Q: What does ML-HSE06+SOC give for the interface of InAs with In₀.₃₁₂₅Al₀.₁₂₅Ga₀.₅₆₂₅Sb, pseudomorphic on InAs(001) (remark: this method failed a lab check)?
A: The conduction band offset (In₀.₃₁₂₅Al₀.₁₂₅Ga₀.₅₆₂₅Sb relative to InAs) is 0.96 eV.